Output of a DFT surrogate for known or invented materials:

[ML-r2SCAN+rVV10] K3RbNp4Pa2S12(100) [C2/m]: γ_surf = 0.47 J m⁻²